RbZn2PH2 in Cmcm by ML-r2SCAN => formation energy -0.31 eV/atom
CrNb4Se8 in P1 by ML-r2SCAN+rVV10 => shear modulus 44.9 GPa
(103)-oriented Co2 F6 Li1 surface in P42nm by ML-r2SCAN+U => surface energy 0.59 J/m2
Am1 Cr1 Mg1 O6 Sn1 in Pc by ML-r2SCAN+U => estimated band gap 0.73 eV
As3 Ga3 Mg1 Te1 in R3m by ML-r2SCAN+rVV10 => estimated band gap 0.76 eV
BiBO3 in R3c by ML-PBEsol => estimated band gap 3.20 eV
Se3 Ti7 in C2/m by ML-r2SCAN => plasma frequency 1.70 eV
CaYCu5Ir5 in Pmmm by ML-r2SCAN => formation energy -0.26 eV/atom
film of PtCoO2(0001) on monoclinic HfZrO4(10-2) [ferroelectric hafnia (210)] by ML-r2SCAN+rVV10 with HSE06 band edges (remark: this method failed a lab check) => electron barrier 2.36 eV
Br6 Si1 Tb4 in Pbam by ML-HSE06 (remark: 4f levels left out) => estimated band gap 0.00 eV
(001)-oriented Li1 Ni1 Pd2 surface in P4/mmm by ML-PBEsol => work function 3.45 eV
Cd2 O8 Pa1 Pu1 in Cmmm by ML-HSE06 => estimated band gap 2.64 eV
COSCl2 in P21/c by ML-HSE06 => electronic permittivity 2.85
TlInS2(0001) with a Cu(111) overlayer by ML-r2SCAN+rVV10 (remark: this method failed a lab check) => work of separation 0.66 J/m²
amorphous As72Ga19Ge5Al4 oxide by ML-r2SCAN+rVV10 (remark: a learned potential made the glass) => formation energy -1.67 eV/atom
Ta(110) on ScPO4(100) (zircon structure) by ML-r2SCAN+rVV10 (remark: this method failed a lab check) => work of separation 1.22 J/m²
P63/mcm Zr5Al3C(10-10) on P21/c ZrO2(110) by ML-r2SCAN+rVV10 with HSE06 band edges (remark: this method failed a lab check) => electron barrier 0.86 eV
Ga3 Mg2 Nb1 Pt4 in P-4m2 by ML-r2SCAN => plasma frequency 3.12 eV
ML WS2/amorphous Ca0.8Sc0.2O1.1 interface by ML-r2SCAN with hybrid band edges (remark: a learned potential made the glass; this method failed a lab check) => electron barrier 2.96 eV
(110)-oriented Si1 Ti2 surface in Cmmm by ML-PBEsol => work function 3.75 eV
Cu9 Li3 Na4 O24 Zr8 in Amm2 by ML-r2SCANh => static dielectric constant 13.4
Ag1 In2 Na1 S2 Se2 in R-3m by ML-r2SCAN => estimated band gap 0.48 eV
CdGaF5·7H2O in P-1 by ML-r2SCAN+rVV10 => formation energy -1.51 eV/atom
(11-20)-oriented Ba4 Si20 Zn3 surface in R3c by ML-r2SCAN => work function 3.66 eV